Predictions of a model fitted to DFT for known or invented materials (not simulated directly)

[ML-r2SCAN+rVV10] amorphous zirconium aluminum titanium gallium oxide (Al/(Zr+Al+Ti+Ga) = 0.23, Ti/(Zr+Al+Ti+Ga) = 0.19, Ga/(Zr+Al+Ti+Ga) = 0.11) (remark: a learned potential made the glass): modulus of elasticity in tension = 136 GPa